Estimates, from a fitted model

# ML-estimated thermal conductivity λ [W/(m K)]; ML-estimated formation enthalpy [eV/atom]; ML-estimated bulk modulus [GPa]; ML-estimated Young's modulus [GPa]
TlSb2Ga: 3.61 -0.09 51 58
Zn3FeS4: 4.93 -0.91 71 80
RbBaF3: 1.89 -3.64 38.0 44.8
K3InP2: 1.52 -0.52 22.5 28.9
NaInTe4: 0.67 -0.45 23.0 28.0
Ho0.1Gd1.9C2O7: 2.40 -2.76 114 120
Rb4Pr3Te3P9: 1.23 -0.96 31.6 48.8
Ba9Ca5MnIr3O22: 1.82 -2.62 108 123